* HgGa2S4 [I-4]: ML-r²SCAN shifted to the HSE06 gap Δn(589 nm) 0.05